Surrogate-model predictions

W2B (101) on GaGeTe (0001) by ML-r²SCAN+rVV10 (remark: this method failed a lab check: work of separation) => ideal work of separation 1.5 J m⁻²
LiH (100) on As2Te3 (001) by ML-r²SCAN+rVV10 => ideal work of separation 0.3 J m⁻²